Na6In4Sn3Sb2P6 (space group Pc)
functional: ML-r²SCAN, quasi-harmonic to first order
r²SCAN orientation-averaged coefficient of linear thermal expansion at 300 K: 16 ppm/°C

Sc₂₆Ba₃Na₆F₃₉ (space group R3)
functional: ML-r²SCAN
bulk modulus B_0: 53 GPa